Machine-learning estimates, not calculations

| formula | method | interface separation energy [J/m2] |
|---|---|---|
| P6$_{3}$/mmc Cd(0001) on Fm$\bar{3}$m ScS(100) | ML-r2SCAN+rVV10 | 0.76 |